Within ML-DFT-r2SCAN, CaNb4O11 in No. 182 is found to have a predicted Eg of 3.3 eV.